All results below come from a machine-learned surrogate that estimates what the named method would give; none is a calculation or measurement. Some random noise has been added.

With exchange and correlation described by ML-predicted r2SCAN+rVV10, the work of adhesion (energy per area to part the interface into relaxed surfaces, leaving the impurity where the energy is lower) for Ag(111) on rutile-type GeO<sub>2</sub>(101) with H at 14.1 atoms per nm² trapped beneath the film (remark: this method failed a lab check: a work of adhesion's change between two substrates) is about 1.0 J m-2.
ML-predicted DFT-HSE06 puts the incremental binding energy (separate cluster and interstitial minus the combined complex, all neutral) for an interstitial Cr atom trapped by a vacant site bordered by two N in substitutional positions in diamond-cubic Ge (Fd-3m) at 3.5 eV.
Question: For the Ag(111)/IrO<sub>2</sub>(110) stack with 11.4 atoms/nm² of Cl between the layers (remark: not checked against measurements), what is the work of separation after relaxation in ML-predicted DFT-r2SCAN? Answer: about 1.27 J m-2.
The ML-predicted DFT-r2SCAN segregation energy (best interface site versus semiconductor bulk, negative values favour pile-up) for one Ni atom in an interstitial position at the interface between Hf<sub>0.9</sub>Si<sub>0.1</sub>O<sub>1.45</sub>N<sub>0.36</sub> and SiGe(001) (remark: an idealized interface; a learned potential made the glass) is about -0.5 eV.
ML-predicted DFT-HSE06 puts the interstitial binding energy (relative to the existing neutral cluster and a distant neutral interstitial, positive if bound) for the Ti interstitial attached to a complex of one vacancy and three Sb on adjoining lattice sites in silicon at 1.5 eV.
Density functional theory with ML-predicted DFT-HSE06 puts the pair binding energy (neutral charge states, negative if unbound) for a defect pair in 1L-MoS<sub>2</sub> with the Mo monovacancy next to the vanadium-on-Mo substitution at 0.7 eV.
For substitutional Sn where Hf<sub>0.7</sub>Ga<sub>0.3</sub>O<sub>1.85</sub> meets SiGe<sub>3</sub>(001) (remark: an idealized interface; a learned potential made the glass), the energy of segregation (dopant at the optimal interface site minus dopant in the semiconductor) expected from ML-predicted DFT-r2SCAN is about 0.5 eV.
Turning to Mg at a site normally held by Ge at the buried interface of ScGe-covered Ge(111) (remark: an idealized interface), the ML-predicted DFT-r2SCAN interface segregation energy (lowest-energy interface site minus semiconductor bulk site) amounts to -1.7 eV.
The value we adopt for the ML-predicted r2SCAN+rVV10 work of separation (relaxed, with the impurity staying on whichever surface gives the lower energy) of Fe(110) bonded to BaO-terminated BaTiO<sub>3</sub>(001) with B at an areal density of 3.2 nm^-2 in between (remark: this method failed a lab check: a work of adhesion's change between two substrates) is 1.2 J m-2.
We report the ML-predicted DFT-HSE06 binding energy (positive if they attract) (between neutral defects) for the complex formed by substitutional bismuth on the aluminum site and substitutional manganese on the aluminum site in 2H-AlN as 1.3 eV.
In this work, the attachment energy (one extra neutral interstitial joining a neutral cluster, positive if bound) for a vacancy whose nearest neighbours include four In in diamond-cubic Ge (Fd-3m) with an interstitial S atom attached at the ML-predicted DFT-HSE06 level is 3.90 eV.
Modelling the Cu(001)/Pd<sub>2</sub>Si(11-21) junction incorporating 1.4e15 atoms/cm² of Cl (remark: not checked against measurements) with ML-predicted DFT-r2SCAN, one finds that the relaxed work of adhesion is 1.7 J m-2.
At the ML-predicted DFT-r2SCAN level, the energy of segregation (dopant at the optimal interface site minus dopant in the semiconductor) for an extra Sc atom between lattice sites at the boundary between SiGe(001) and a film of Sr<sub>5</sub>Si<sub>3</sub> (remark: an idealized interface) is -1.63 eV.
